Estimated by a model fitted to DFT

| Crystal | Space group | System | Theory | Result |
|---|---|---|---|---|
| 3C-SiC | - | sulfur replacing a carbon atom paired with tungsten on the carbon site | ML-estimated HSE06 | binding energy of the +3 complex -0.82 eV |
| α-Al2O3 | - | oxygen vacancy next to an extra, interstitial iron atom | estimated HSE06 | pair binding energy (v_O(-1) + Fe_i(0) → v_O–Fe_i(-1)) 2.06 eV |
| bixbyite Y2O3 | - | nearest-neighbor pair of Sb on the Y site and As substituting for O | ML-predicted HSE06 | binding energy for all-neutral constituents 1.56 eV |
| β-Ga2O3 | - | interstitial Cu atom and the Mn_i defect on neighbouring sites | ML-estimated HSE06 | binding energy of the complex formed via Cu_i(+1) + Mn_i(+2) → Cu_i–Mn_i(+3) -0.41 eV |
| hafnon (HfSiO4) | - | complex of a strontium atom occupying a silicon site and an oxygen vacancy | surrogate HSE06 | binding energy of the complex formed via Sr_Si(+1) + v_O(+2) → Sr_Si–v_O(+3) 2.38 eV |
| zinc-blende SiGe | F-43m | B atom occupying a Ge site paired with Pd substituting for Ge, an ordered alloy | ML-estimated HSE06 | binding energy of the complex formed via B_Ge(-1) + Pd_Ge(-1) → B_Ge–Pd_Ge(-2) -0.18 eV |
| C | Fd-3m | Cr_i-N_i pair | ML-predicted HSE06 | binding energy in the neutral charge state 4.78 eV |
| m-ZrO2 | - | I_O-Ti_Zr complex | estimated HSE06 | binding energy (positive if they attract) (I_O(+1) + Ti_Zr(0) → I_O–Ti_Zr(+1)) 0.85 eV |
| wurtzite AlN | P63mc | nearest-neighbor pair of an Y atom occupying an Al site and La at an Al site | ML-estimated HSE06 | binding energy (positive if they attract) (La_Al(0) + Y_Al(0) → La_Al–Y_Al(0)) -0.04 eV |
| zinc-blende ZnS | - | nearest-neighbor pair of oxygen in place of one sulfur atom and fluorine substituting for sulfur | estimated HSE06 | defect-pair binding energy for F_S(-1) + O_S(0) → F_S–O_S(-1) 0.38 eV |
| tetragonal rutile SnO2 | - | Be interstitial beside Nb replacing a Sn atom | ML-predicted HSE06 | reaction energy gain for Nb_Sn(+1) + Be_i(+2) + 2 e⁻ → Nb_Sn–Be_i(+1) -0.39 eV |
| bulk hexagonal BN | - | H_i interstitial beside Hf in place of one B atom | ML-estimated HSE06 | binding energy (positive if they attract) (Fermi level at the valence band's top) 0.02 eV |
| hexagonal GaN | - | nearest-neighbour configuration of Cl substituting for N and P at a site normally held by N | surrogate HSE06 | binding energy of the complex formed via Cl_N(+2) + P_N(0) → Cl_N–P_N(+2) -0.01 eV |
| HfZrO4 | Pc | nearest-neighbor pair of a H_i interstitial and substitutional Si on the Zr sublattice, an ordered alloy | estimated HSE06 | binding energy (attraction positive) for Si_Zr(0) + H_i(-1) → Si_Zr–H_i(-1) 1.36 eV |
| quartz-type GeO2 | - | nearest-neighbor pair of a phosphorus atom occupying an oxygen site and chlorine in place of one oxygen atom | ML-HSE06 | binding energy of the neutral pair 2.92 eV |
| α-quartz SiO2 | - | nearest-neighbour configuration of a single As atom replacing O and Li occupying one Si site | estimated HSE06 | pair binding energy (As_O(+1) + Li_Si(0) → As_O–Li_Si(+1)) 7.8 eV |
| baddeleyite-type HfO2 | - | P at a site normally held by Hf in the first coordination shell of F occupying one O site | estimated HSE06 | binding energy for E_F pinned at the host's own trapped hole's level 0.23 eV |
| bulk 2H-MoS2 | - | Ge substituting for Mo with an extra Cu atom between lattice sites as its nearest neighbour | ML-estimated HSE06 | reaction energy gain for Ge_Mo(-1) + Cu_i(+1) → Ge_Mo–Cu_i(0) 0.72 eV |
| B4 ZnO | - | C_O substitutional defect and a single Zn interstitial side by side | surrogate HSE06 | binding energy of the 0 complex 2.17 eV |
| rock-salt MgO | - | nearest-neighbor pair of a H interstitial and P on the O site | ML-estimated HSE06 | binding energy (attraction positive) for P_O(-1) + H_i(+1) → P_O–H_i(0) 2.28 eV |
| silicon | - | nearest-neighbor pair of a Fe_i interstitial and N at a Si site | estimated HSE06 | neutral binding energy 1.31 eV |
| InGaZnO4 | P2/m | nearest-neighbour configuration of H at an interstitial site and Mg substituting for Zn, an ordered alloy | surrogate HSE06 | complex binding energy for total charge +1 0.03 eV |
| β-Si3N4 | - | one Fe atom in place of a host Si atom adjacent to the Sn_Si substitutional defect | ML-predicted HSE06 | energy gain upon Fe_Si(-1) + Sn_Si(0) → Fe_Si–Sn_Si(-1) 0.02 eV |
| A-La2O3 | - | complex of Mg at a site normally held by La and a single Fe interstitial at nearest-neighbour separation | surrogate HSE06 | energy gain upon Mg_La(-1) + Fe_i(0) → Mg_La–Fe_i(-1) 0.52 eV |